Surrogate-model predictions

1. Ge2Sb2Te5(0001)/Ba2Bi2O5(10-1): ML-r²SCAN+rVV10 work of separation W_sep 0.3 J/m2
2. Fm-3m Au(111) on F-43m ScPtSb(110): ML-r²SCAN+rVV10 (remark: this method failed a lab check: work of separation) work of separation W_sep 2.11 J/m2
3. P312 SrGeTeO6(0001) on Fd-3m Si(111): ML-r²SCAN+rVV10 work of separation W_sep 0.47 J/m2
4. Pm-3m KTaO3(110) on P-43m Cu3TaTe4(100): ML-r²SCAN+rVV10 work of separation W_sep 0.62 J/m2
5. TmIn3(111)/CaBr2(010): ML-r²SCAN+rVV10 (remark: this method failed a lab check: work of separation) work of separation W_sep 0.42 J/m2
6. Na2Te(111)/Zr3GeO8(103): ML-r²SCAN+rVV10 work of separation W_sep 0.92 J/m2
7. Ir2Si(001)/Zr3Si(110): ML-r²SCAN+rVV10 work of separation W_sep 5.25 J/m2
8. P63/mcm Nb5N6(0001) on P-6m2 TaN(11-20): ML-r²SCAN+rVV10 work of separation W_sep 2.2 J/m2